Properties predicted by machine learning for known or invented materials

When β-AlIn0.25Ga0.75O3/β-Al1.5Ga0.5O3 on β-Al1.25In0.5Ga0.25O3(001) is calculated with an ML model of a dielectric-dependent hybrid + SOC (remark: this method failed a lab check), the valence band lineup (first layer measured from the second layer) is 0.15 eV.
We ran ML-r2SCAN on a (311)-oriented Sr2YbReO6 surface (space group Fm-3m) and found that its surface energy γ is 1.19 J m⁻².
We ran ML-r2SCAN on Y5In2Ge (space group I4/mcm) and found that its intraband plasma frequency is 1.79 eV.
We ran ML-r2SCAN+rVV10 on a WB2(0001)/La2Hf2O7(110) stack (remark: this method failed a lab check) and found that its work of separation per unit area is 1.20 J m⁻².
When Mg8TlOsRh3Au3O24 (space group P-1) is calculated with ML-r2SCAN+U, the hole mass is 5.2 mₑ.
When Ni2Cu7Zn3 (space group I4/mmm) is calculated with ML-r2SCAN, the ΔH_f is -0.07 eV/atom.
When the VB2/InAlAs2(001) interface is calculated with ML-r2SCAN, the interfacial energy σ is 1.84 J m⁻².
When Y2Cu2O2TeS (space group P4mm) is calculated with ML-r2SCAN, the bulk modulus B_0 is 89 GPa.
We ran ML-r2SCAN+rVV10 on a LiF(100)/HgIn(01-12) stack, coincidence cell 2 (remark: this method failed a lab check) and found that its work of separation per unit area is 0.31 J m⁻².
We ran ML-r2SCAN on yttrium tantalate (space group I41/a) and found that its ε(0) is 19.4.
When Mn in dilute solid solution in iridium (space group Fm-3m) is calculated with ML-r2SCAN, the E_sol relative to the pure solute element is -0.92 eV.
When Ti2Rh5Sn (space group Pbam) is calculated with ML-r2SCAN+rVV10, the bulk modulus B_0 is 232 GPa.